ML-r2SCAN+rVV10 shifted to the HSE06 gap gives orthorhombic K9LaTl8Cl20 [Cmmm] a predicted onset energy in excess of the band gap E_g of 0.162 eV.
ML-r2SCAN+rVV10 shifted to the HSE06 gap predicts that Sr2Ca3SbO8F [P-1] has a predicted onset energy in excess of the band gap E_g of 0.279 eV.
ML-r2SCAN+U shifted to the HSE06 gap gives Li2GdCoO4 [I-42m] a predicted onset energy in excess of the band gap E_g of 0.148 eV.
ML-r2SCAN shifted to the HSE06 gap gives orthorhombic NaMg2TlCl8 [Cmmm] a predicted onset energy in excess of the band gap E_g of 0.181 eV.